Mg₃Al₃N₅ in Cm | ML-r²SCAN | mass-specific isochoric heat capacity at 298 K: 0.815 J g⁻¹ K⁻¹
Sc₃Sb₁₄Te₁₁ in P2₁/m | ML-r2SCAN+rVV10 | mass-specific isochoric heat capacity at 298 K: 0.209 J g⁻¹ K⁻¹
PrZn₃B in P4mm | ML-r²SCAN | mass-specific isochoric heat capacity at 298 K: 0.328 J g⁻¹ K⁻¹
GeZrNb in P2₁/c | ML-r²SCAN | mass-specific isochoric heat capacity at 298 K: 0.273 J g⁻¹ K⁻¹
Cu₂BeSiTe₃S in Cm | ML-r2SCAN+rVV10 | mass-specific isochoric heat capacity at 298 K: 0.312 J g⁻¹ K⁻¹
LiMg₂AlO₄ in Cmmm | ML-r²SCAN | mass-specific isochoric heat capacity at 298 K: 0.955 J g⁻¹ K⁻¹
SrAl₂SiN₄ in Pmn2₁ | ML-r²SCAN | mass-specific isochoric heat capacity at 298 K: 0.567 J g⁻¹ K⁻¹
FeAgSb in Pnma | ML-r²SCAN | mass-specific isochoric heat capacity at 298 K: 0.253 J g⁻¹ K⁻¹
NaGaGe₃O₈ in P1̄ | ML-r²SCAN | mass-specific isochoric heat capacity at 298 K: 0.543 J g⁻¹ K⁻¹
PtIn₆Ga₂O₈ in Fm3̄m | ML-r²SCAN | mass-specific isochoric heat capacity at 298 K: 0.306 J g⁻¹ K⁻¹
Sr₄As₂O in Cmce | ML-r2SCAN+rVV10 | mass-specific isochoric heat capacity at 298 K: 0.320 J g⁻¹ K⁻¹
K₃GdO₃ in C2/m | ML-r²SCAN | mass-specific isochoric heat capacity at 298 K: 0.485 J g⁻¹ K⁻¹